Values estimated by a neural network for materials that may not exist (not first-principles results)

[ML-r2SCAN+rVV10] potassium (110) on a tantalum nitride (11-20) [P-6m2] substrate (remark: this method failed a lab check): work of separation per unit area = 1.12 J/m2
[ML-r2SCAN] AlNiGa2 (Cmcm, no. 63): G-modulus = 56 GPa
[ML-r2SCAN] La3Pt7Au8 (Cmmm, no. 65), neutral point defect V_Pt, Pt-rich: formation energy E_f = 0.76 eV
[ML-r2SCAN and r2SCAN+rVV10] FeSn2S2O7 (P-1, no. 2): electronic contribution to the dielectric constant = 4.14
[ML-r2SCAN] film of copper on In2AsP (001): γ_int = 0.93 J/m2
[ML-r2SCAN+rVV10 with HSE06 band edges] RbSmSe2 (10-14)/tin dioxide (100), fit 2 (remark: 4f levels left out): hole barrier from RbSmSe2 into SnO2 = 2.76 eV
[ML-r2SCAN+U] Mg2Ni9O13 (C2/m, no. 12), (100) face, from the bulk band edges: VBM depth below vacuum = 5.47 eV
[ML-r2SCAN+rVV10 with HSE06 band edges] Ti2CCl2 contact to monolayer tin disulfide (remark: this method failed a lab check): E_c − E_F at the interface = 0.25 eV